Estimates, from a fitted model

ML-estimated Debye θ [K]:
BaHg3Sn: 137
CsO3: 152
BaCl4Ge12: 230
Co3Bi2O2: 204
SrCu2GeTe4: 197
FeSe0.7704S0.1926: 218
NaCuSn2: 224
GaO2: 580
Zr2Ni0.69Fe0.31: 228
SmCuGe: 310
tetragonal NbSb2Pd2 (No. 139): 216
Lu2IrIn8: 205
Ta3.96Nb0.04Te16Pd3 (C2/m): 159
LaFe0.6Si1.4: 347
MgGa4Ir: 305
Ho2Se3: 228
Ge0.07Sn0.93P7: 336
Sn0.6969Ge0.2987Te: 181
Mn0.9675V1.1825Ir5B2: 331
CeSnPd2: 197
orthorhombic La5Ge2N2 (No. 55): 257
Ba3ZnPtO6: 324
tetragonal Nb5Ge1.68P1.32 (No. 140): 412
HTe: 146